# Surrogate-model predictions for materials that may not exist (not simulated directly)

formula & symmetry & case & theory & remark & transition level above valence band (+1/0) [eV] \\
\hline
BaLa2BeO5 & Pnnm & Ba on Be's site & ML-HSE06 hybrid DFT & further charges may be stable & 0.9 \\
Ti3O3N2 & Cm & F on O's site & ML-r2SCAN with HSE06 band edges & further charges may be stable & 2.9 \\
CdSbS2Cl & Pnma & Fe on Sb's site & ML-r2SCAN with HSE06 band edges & further charges may be stable & 0.3 \\
Cu1 Ga1 Mg2 S4 & I$\bar{4}$2m, no. 121 & Br on the S site (BrS) & ML-HSE06 hybrid DFT & further charges may be stable & 2.5 \\
La1 N2 Sr1 & P$\bar{6}$2m, no. 189 & C on the N site (CN) & ML-r2SCAN+rVV10 with HSE06 band edges & further charges may be stable & 0.6 \\
Ca2 Hf1 O6 Ti1 & P4$_2$/m, no. 84 & Nb on the Ti site (NbTi) & ML-HSE06 hybrid DFT & further charges may be stable & 4.1 \\
La1 Mg1 Sb1 Te1 & Immm, no. 71 & Y on the Mg site (YMg) & ML-r2SCAN+rVV10 with HSE06 band edges & further charges may be stable & 0.8 \\
Ge3 Si13 & P1, no. 1 & As on the Ge site (AsGe) & ML-HSE06 hybrid DFT & further charges may be stable & 1.1 \\
As6 Ca1 Mg4 & P2/m, no. 10 & interstitial Ca (Ca$_\text{i}$) & ML-r2SCAN+rVV10 with HSE06 band edges & further charges may be stable & 1.0 \\
As3 Sc1 Se6 & Pm, no. 6 & O on the As site (OAs) & ML-r2SCAN+rVV10 with HSE06 band edges & further charges may be stable & 0.2 \\
ZnBeGe2N4 & I-4 & Ba on Zn's site & ML-r2SCAN with HSE06 band edges & further charges may be stable & 1.0 \\
Ga1 In1 P2 & P$\bar{4}$m2, no. 115 & Zr on the In site (ZrIn) & ML-r2SCAN with HSE06 band edges & further charges may be stable & 1.3 \\
O3 Sr1 Zn2 & Immm, no. 71 & F on the O site (FO) & ML-HSE06 hybrid DFT & further charges may be stable & 3.0 \\
Ca3LaP3 & Pnma & Cr on Ca's site & ML-HSE06 hybrid DFT & further charges may be stable & 0.4 \\
aluminum tantalate & I4$_1$md, no. 109 & W on the Ta site (WTa) & ML-DD-RSH-CAM & further charges may be stable & 3.2 \\
In1 K2 Li1 P2 & Ibam, no. 72 & P-on-In antisite (PIn) & ML-HSE06 hybrid DFT & further charges may be stable & 0.9 \\